# Neural-network predictions

When the (100) face of orthorhombic strontium indium phosphide (Sr3InP3) (Pnma) is calculated with ML-r2SCAN+rVV10, the surface energy σ is 0.69 J m-2.